Properties predicted by machine learning for known or invented materials

* monoclinic Br4 Sb1 Sc4 Se1 in P2/m, (100) facet: ML-RPBE adsorption energy of H by RPBE 0.18 eV
* monoclinic sodium nickel oxide (Na₂Ni₃O₅) in C2/m: ML-r2SCAN+U bulk modulus 143 GPa
* monoclinic B2 Rh8 Si1 in C2/m: ML-r²SCAN energy of formation -0.35 eV per atom
* Hf₂Nb₂O₉/4H-SiC interface: ML-r2SCAN with hybrid band edges (remark: a learned potential made the glass; this method failed a lab check) electron barrier 0.02 eV
* tetragonal sodium europium copper fluoride (NaEuCu₂F₈) in I422, absolute temperature 300 K: ML-r²SCAN isotopically pure lattice thermal conductivity 2.12 W/(m K)
* triclinic Ag10 O8 P1 Se2 Ta1 in P1: ML-HSE electronic permittivity 5.98
* HoCuS2 in Pnma, Zr on Ho's site: ML-DD-RSH-CAM (remark: further charges may be stable; 4f levels left out) transition level above valence band (+1/0) 2.12 eV
* film of crystalline WZrC₂ on HfO₂: ML-r²SCAN (remark: a learned potential made the glass; this method failed a lab check) effective work function 4.00 eV